## La3Au3Zn8 (Immm)
ML-r²SCAN results
shear modulus: 26.7 GPa

## ZrScAu₃ intermetallic (No. 63), (131) facet
ML-r²SCAN results
surface energy: 1.35 J/m2

## calcium niobium oxide Ca₃NbO₅ (No. 80)
ML-HSE06 with spin-orbit coupling where it matters, over all directions results
electron effective mass: 2.26 m_e

## Er3 H3 Ir1 Mo2 O12 (No. 12), erbium antisite on the molybdenum site (Er_Mo)
ML-HSE results
remark: further charges may be stable; 4f levels left out
transition level above valence band (+1/0): 0.35 eV